Rough figures, taken from calculations and perturbed at random

alpha-SnO (P4/nmm), sodium substituting for tin next to a missing oxygen atom
functional: approximate HSE06
remark: at or just beyond a band edge in HSE06
transition level below conduction band (+1/-1): -0.77 eV

wurtzite GaN, Cd on Ga's site next to a vacancy of Ga
functional: approximate HSE06
remark: Cd_Ga–v_Ga(-4) may not be converged; Cd_Ga–v_Ga can rearrange into a lower defect
Fermi-level-dependent binding energy at the conduction band's bottom: -1.41 eV

A-type La2O3, nearest-neighbour configuration of the Sr-on-La substitution and H at an interstitial site
functional: approximate HSE06
remark: the host may rearrange around Sr_La–H_i(+1)
E(+1/0) − E_VBM: 0.74 eV

fcc Ir, F_i
functional: approximate r2SCAN
migration barrier (in all three dimensions): 2.11 eV

BAs, -3 state of vacancy-assisted In on B sites (with V_B), zinc-blende
functional: approximate HSE06
remark: The r2SCAN search in 216 sites also met a path whose top is at only about 3.4 eV
migration enthalpy (in all three dimensions): 3.55 eV

anatase (TiO2), F_O-Y_Ti pair
functional: approximate HSE06
remark: the host may rearrange around Y_Ti(+1)
binding energy (positive if they attract) (Fermi level at the host's own trapped hole's level): 0.08 eV

alpha-Al2O3 (R-3c), complex of a single Y atom replacing Al and substitutional F on the O site at nearest-neighbour separation
functional: approximate HSE06
remark: some electrons of F_O–Y_Al(-2) may be the host's own
binding energy of the pair in charge state -2: 1.97 eV

diamond cubic Si (Fd-3m), nearest-neighbour pair of Ga substituting for Si and the B_Si substitutional defect
functional: approximate HSE06
(0/-1) level measured from the valence band maximum: 0.37 eV

α-quartz SiO2 (P3221), Ga on Si's site next to N on O's site
functional: approximate HSE06
E(0/-1) − E_VBM: 2.82 eV

monoclinic HfO2, silicon in place of one hafnium atom next to substitutional strontium on the hafnium sublattice
functional: approximate HSE06
binding energy with the Fermi level at mid-gap: 1.34 eV

Y2O3, Zn_Y with a neighbouring V_Y with charge -4, bixbyite
functional: approximate r2SCAN
remark: The guest and the vacancy have formal charges of one sign, so they may repel, and be kept together only by the definition
long-range migration barrier (in all three dimensions): 2.42 eV

BN (P63/mmc), migration of interstitial Si, hexagonal, charge 0, unpaired electrons: 2
functional: approximate r2SCAN
diffusion barrier (within the (0 0 1) plane): 0.12 eV

HfZrO4 (Pc), Sc occupying one Hf site and Si at a site normally held by Hf side by side, an ordered alloy
functional: approximate HSE06
remark: some electrons of Sc_Hf–Si_Hf(-2) may be the host's own; some electrons of Sc_Hf–Si_Hf(-3) may be the host's own
location of ε(-2/-3) above the valence band edge: 5.41 eV

AlN, Cr(i) in the +3 charge state, wurtzite, unpaired electrons: 3
functional: approximate HSE06
migration energy (within the (0 0 1) plane): 2.54 eV

ZrO2 (P21/c), Cl_O–V_O pair, q = +3, monoclinic
functional: approximate HSE06
hopping barrier for long-range diffusion (within the (1 0 0) plane): 1.85 eV

C (Fd-3m), interstitial Sb, q = +1, diamond-cubic, unpaired electrons: 2
functional: approximate r2SCAN
remark: The final single points moved r2SCAN's barrier by +0.16 eV, so it depends on the k-points, or on which electronic state a run finds; If the spin changes on the way, to 0 unpaired electrons, the barrier in r2SCAN could be as low as 5.20 eV; If the spin changes on the way, to 0 unpaired electrons, the barrier in HSE06 could be as low as 5.27 eV
long-range migration barrier (in all three dimensions): 6.81 eV